ML estimates for materials that may not exist.

1. Ta$_{2}$NbVSe$_{10}$ [P$\bar{1}$]: ML-r²SCAN+D4 bulk elastic modulus 34 GPa
2. monolayer PtTe$_{2}$ on a TiTe$_{2}$ electrode: ML-r²SCAN+rVV10 with HSE06 band edges (remark: this method failed a lab check) Schottky barrier height for electrons 0.8 eV
3. CoGe(PO$_{4}$)$_{2}$ [P2$_{1}$/m]: ML-r²SCAN+U electron effective mass m* 3 mₑ
4. two-layer NbPtTe$_{4}$: ML-r²SCAN+rVV10 (remark: this method failed a lab check) work of adhesion 0.38 J/m2
5. a-Li$_{14.7}$W$_{12.4}$Ga$_{6.8}$Sn$_{3.8}$O$_{62.3}$: ML-r²SCAN (remark: a learned potential made the glass) ε$_{s}$ 11
6. Nb2Rh2GaBi [I-42d], Nb vacancy: ML-r²SCAN with HSE06 band edges (remark: further charges may be stable) transition level ε(0/-1) measured from the VBM 0.5 eV
7. monolayer Bi$_{2}$Se$_{3}$ on an Os(0001) electrode: ML-r²SCAN+rVV10 with HSE06 band edges (remark: this method failed a lab check) Schottky barrier height for electrons -0.7 eV
8. ordered Ti$_{0.5}$Hf$_{0.5}$O$_{2}$ [Cmmm], (010) surface plane: ML-RPBE ΔE$_{ads}$(OOH) at the RPBE level 4.4 eV
9. MgTa$_{4}$C$_{2}$Ni$_{3}$ [Immm]: ML-r²SCAN formation energy from the elements -0.4 eV per atom
10. BeSb on amorphous ZrO2 with 4.5 O/nm² between them: ML-r²SCAN (remark: a learned potential made the glass; this method failed a lab check) metal gate effective work function 3.9 eV
11. Os$_{2}$NbGa [Fm$\bar{3}$m], (110) surface plane: ML-r²SCAN surface energy γ 2.7 J/m2
12. tetragonal TiBe$_{12}$, (111) surface plane: ML-r²SCAN WF 4.8 eV
13. InGaP$_{2}$(110) covered by Ni$_{2}$P: ML-r²SCAN with HSE06 band edges (remark: this method failed a lab check) Schottky barrier height for electrons 0.8 eV
14. KAs$_{4}$O$_{6}$Br [P6/mmm]: ML-r²SCAN+rVV10 (remark: without LO-TO splitting) highest optical phonon frequency at Γ 816 cm-1
15. YAuS$_{2}$ [C2/c], (100) surface plane: ML-r²SCAN+rVV10 surface energy γ 0.5 J/m2
16. amorphous selenium-sulfur (81 at.% Se and 19 at.% S): ML-r²SCAN+D3 (remark: a learned potential made the glass) predicted E$_{g}$ excluding tail states 1.7 eV
17. La$_{3}$Fe$_{3}$Se$_{4}$F$_{4}$ [Pmmm]: ML-r²SCAN Drude plasma energy ħΩ_p 0.9 eV
18. Cs$_{2}$NpGeO$_{6}$ [P4$_{2}$/m]: ML-r²SCAN+U predicted E$_{gap}$ 2.6 eV
19. AgLuO$_{2}$ [R$\bar{3}$m], (0001) surface plane, from the bulk band edges: ML-HSE ionization potential (IP) 4.4 eV
20. Mn$_{4}$O$_{3}$(SO$_{4}$) [P1]: ML-r²SCAN+U predicted E$_{gap}$ 1.6 eV
21. Sc$_{3}$Si$_{2}$Ag$_{5}$Te$_{10}$ [C2], magnesium substitutional on scandium (MgSc): ML-HSE (remark: further charges may be stable) transition level ε(0/-1) measured from the VBM 0.0 eV
22. Co3Te4MoPdAu [P1]: ML-r²SCAN bulk elastic modulus 58 GPa
23. junction between KTa$_{0.25}$Nb$_{0.75}$O$_{3}$ and PbHfO$_{3}$, coherently strained to (001)-oriented BaSnO$_{3}$: an ML model of a dielectric-dependent hybrid + spin-orbit coupling (remark: this method failed a lab check) valence-band edge of KTa$_{0.25}$Nb$_{0.75}$O$_{3}$ above that of PbHfO$_{3}$ -0.5 eV
24. Y$_{3}$Ru deposited on ZrO$_{2}$: ML-r²SCAN (remark: a learned potential made the glass; this method failed a lab check) metal gate effective work function 3.6 eV
25. ordered Sc$_{0.5}$Al$_{0.5}$N [Pmc2$_{1}$], oxygen substitutional on nitrogen (ON): ML-HSE (remark: further charges may be stable) transition level ε(0/-1) measured from the VBM 3.9 eV
26. CuMg5O6 [C2/m]: ML-r²SCAN and HSE06 static dielectric constant κ 11
27. SnGe$_{2}$N$_{2}$ [Cmc2$_{1}$]: ML-r²SCAN formation energy from the elements 0.0 eV per atom
28. Sc$_{4}$N$_{2}$O$_{3}$ [Pnma]: ML-r²SCAN predicted E$_{gap}$ 1.6 eV
29. a-Ti$_{14.8}$Zr$_{11}$Nb$_{6.5}$O$_{67.7}$: ML-r²SCAN+rVV10 (remark: a learned potential made the glass) mass density 4.7 g/cm³
30. tetragonal GeO$_{2}$(100) on orthorhombic Rb$_{2}$PtS$_{2}$(013): ML-r²SCAN+rVV10 with HSE06 band edges valence-band edge of GeO$_{2}$ above that of Rb$_{2}$PtS$_{2}$ -3.4 eV
31. RhAs2 [P21/c]: ML-HSE06 with spin-orbit coupling where it matters, averaged at 300 K, over all directions average hole effective mass (HSE06) 0.4 mₑ
32. KBaBi [P4/nmm], temperature: 300: ML-r²SCAN r2SCAN-BTE orientationally averaged lattice thermal conductivity at 300 K in the isotopically pure limit 0.9 W/mK